None of the values below was calculated or measured; each is a machine-learned estimate of what the named method would yield. Some random noise has been added.

Entry for the Sb_Si substitutional defect at the Si(001) face beneath a layer of Pd2B (relaxed from COD 1511294) (remark: an idealized interface): surrogate r2SCAN dopant segregation energy (positive if the dopant prefers the semiconductor interior to every interface site) = -1.1 eV.
Using surrogate r2SCAN, we find that the bulk-to-interface segregation energy for an interstitial Pt atom in the interfacial region of Ti/Si(001) (remark: an idealized interface) is -2.9 eV.
Result for Te occupying one Ge site in the interfacial region of HfGe/Ge(110) (remark: an idealized interface), surrogate r2SCAN level, interface segregation energy (referenced to the dopant inside the semiconductor, negative if the best interface site attracts it): -2.3 eV.
Result for the IrO2 (rutile type)/Si(111) heterointerface hosting interstitial Pd (remark: an idealized interface), surrogate r2SCAN level, interfacial segregation energy: -1.2 eV.
With surrogate r2SCAN, the bulk-to-interface transfer energy (dopant energy at the best interface site minus that in the semiconductor) for one C atom in an interstitial position at the boundary between Si(111) and a film of ZrGe (remark: an idealized interface) is about -2.40 eV.
The predicted pairing energy (isolated neutral defects minus neutral pair, positive if bound) for the C interstitial next to one H atom in an interstitial position in cuprite Cu2O, using surrogate HSE06, is 1.56 eV.
This section concerns the Ti interstitial paired with one Pd atom in place of a host Ga atom at nearest-neighbour distance in Ga2O3, whose neutral-state binding energy in surrogate HSE06 is about 3.6 eV.
The surrogate HSE06 number for the neutral-state binding energy of B at an interstitial site immediately neighbouring one H atom in an interstitial position in tetragonal SrTiO3 is 0.76 eV.
Our surrogate r2SCAN estimate of the dopant segregation energy (positive if the dopant prefers the semiconductor interior to every interface site) for one Zr atom in an interstitial position at the Si(001) face beneath a layer of amorphous In0.8Nb0.2O1.7 (remark: an idealized interface; a learned potential made the glass) is -4.46 eV.
For reference, the surrogate HSE06 pair binding energy (neutral charge states, negative if unbound) for a complex of substitutional Br on the N site and Sb on the N sublattice at nearest-neighbour separation in cubic BN is about -0.1 eV.
For the first-neighbour pair formed by a single Bi atom replacing O and Ni on the Ge sublattice in quartz-type GeO2 (remark: all defects neutral), the pairwise binding energy at the surrogate HSE06 level of theory is about 3.9 eV.
Using surrogate HSE06, we find that the defect binding energy (pair and separate parts all uncharged, positive means bound) for a defect pair in SnO2 (P42/mnm) with the Zn interstitial next to a single P atom replacing O is 2.1 eV.
The value we adopt for the surrogate r2SCAN segregation energy of an interstitial Ag atom at the interface of ScSi on Si(111) (remark: an idealized interface) is -1.3 eV.
If you need the defect-pair binding energy (all species neutral, positive for attraction) for Ba occupying one Ge site immediately neighbouring an extra Zr atom between lattice sites in SiGe (F-43m), surrogate HSE06 gives about 2.9 eV.
